* P-3m1 MgBe2N2(0001) on Pnma Ca2Si(100): ML-r²SCAN+rVV10 with HSE06 band edges barrier height for holes going from MgBe<sub>2</sub>N<sub>2</sub> to Ca<sub>2</sub>Si -2.81 eV